Rough figures, taken from calculations and perturbed at random

compound; space group; system; theory; remark; result
monoclinic HfO2; P21/c; single Sr atom replacing Hf as a nearest neighbour of C occupying one O site; approximate HSE06; -; charge-conserving binding energy for C_O(0) + Sr_Hf(-2) → C_O–Sr_Hf(-2) 0.5 eV
4H-SiC; -; complex of F substituting for C and Mg at a Si site; approximate HSE06; -; complex binding energy, F_C(+3) + Mg_Si(-2) → F_C–Mg_Si(+1) 4.18 eV
β-Ga2O3; C2/m; C on O's site next to interstitial Ga; approximate HSE06; C_O–Ga_i(+7) may not be converged; energy released by the reaction C_O(+4) + Ga_i(+3) → C_O–Ga_i(+7) -2.44 eV